These calculated values have been blurred a little, so none is exact.

For the migration barrier (in all three dimensions) for zirconium hopping between interstitial positions in zinc-blende aluminum arsenide (charge state +1, unpaired electrons: 3) (remark: If the spin changes on the way, to 1 unpaired electrons, the barrier in r2SCAN could be as low as 1.82 eV), the approximate r2SCAN value is 1.76 eV.
For B for Si in plane 3 (site 1, with 4 Si as neighbours) at a contact of amorphous Ti0.50Si0.50 on Si, sample 26, approximate r2SCAN (Ansatz, on VASP's structure, k points: 4) gives the segregation energy from the bulk as about -0.61 eV.
If approximate r2SCAN+rVV10 with HSE06 band edges is used for 1L-InOCl/1L-HfS2 (remark: this method failed a lab check: barrier for holes), the resulting hole barrier from the lower sheet into the upper is 2.0 eV.
Property: binding energy (positive if they attract) (between neutral defects); system: Ge on Si's site next to In on Si's site in diamond cubic Si (Fd-3m) (remark: Ge_Si–In_Si(0) may not be converged); approximate HSE06 value: -0.32 eV.
For the zinc–vacancy pair moving on the rhodium sublattice in fcc rhodium, approximate r2SCAN gives the activation energy of diffusion as about 3.07 eV.
For La on Hf's site next to N on O's site in HfSiO4 (I41/amd) (remark: La_Hf–N_O(+1) has rearranged away from the named sites; the host may rearrange around La_Hf–N_O(+1)), approximate HSE06 gives the metastable transition level below conduction band (+2/+1) as about 5.80 eV.
In the case of a Tl(10-11) contact to monoclinic HfO2(11-1) (remark: this method failed a lab check: a barrier's change between two metals on one substrate), the hole barrier from approximate r2SCAN+rVV10 with HSE06 band edges is 4.43 eV.
Approximate r2SCAN predicts the lowest energy found relative to the nearest pair (charge -1, 2.95 Å apart) for Be on C's site next to P on C's site in C (Fd-3m) to be about -0.11 eV.
Applied to Co migration by the vacancy mechanism in Cu (Fm-3m, fcc, on Cu's site, paired with a vacancy of Cu), approximate r2SCAN gives the activation energy of diffusion as 1.89 eV.
Evaluating the hole barrier from the lower sheet into the upper for 1L-HfSeS/1L-MoxW1−xS2 (x = 0.75) (remark: this method failed a lab check: barrier for holes) with approximate r2SCAN+rVV10 with HSE06 band edges gives about -0.02 eV.
Our approximate HSE06 estimate of the binding energy (positive if they attract) (between neutral defects) for a complex of an oxygen vacancy defect and nitrogen substituting for oxygen in alpha-quartz germanium dioxide (remark: N_O–v_O(0) has rearranged away from the named sites) is 1.20 eV.
The approximate r2SCAN+rVV10 with HSE06 band edges electron barrier from the lower sheet into the upper for 1L-MoxW1−xSe2 (x = 0.25)/1L-WSSe is -0.3 eV.
If approximate HSE06 is used for interstitial chlorine at the interface of germanium grown on (111)-oriented silicon (1.95×10¹⁴ atoms/cm²) (remark: another sort of site lies lower), the resulting partition energy (inside Ge less inside Si) is -0.2 eV.
In the case of a complex of titanium substituting for molybdenum and carbon substituting for sulfur in 2H-molybdenum disulfide (P63/mmc, #194), the binding energy (positive if they attract) (between neutral defects) from approximate HSE06 is about -0.01 eV.
Within approximate HSE06+SOC, the electron barrier from the first layer into the second for GaAs/AlP0.8125Sb0.1875 on GaAs(001) comes to -0.2 eV.
The entry for tantalum hopping between interstitial positions in corundum alumina (charge state +5) (remark: 1 of the search's elastic bands or relaxations gave no result, which could hide a lower path; In r2SCAN a form with the displaced host atom further from the guest, or the host further rearranged, lies up to 0.3 eV below the lowest compact form) records the approximate r2SCAN migration barrier (along [0 0 1]) as 5.3 eV.
When a complex of the hydrogen interstitial and nitrogen substituting for oxygen in cuprite cuprous oxide is treated with approximate HSE06, the binding energy (positive if they attract) (between neutral defects) is about 2.14 eV.
The entry for Mg substituting for Al or Ga at the Al0.25Ga0.75As/GaAs(001) interface (0.78×10¹⁴ atoms/cm²) records the approximate r2SCAN segregation energy (from the interior of Al0.25Ga0.75As) as about -0.1 eV.
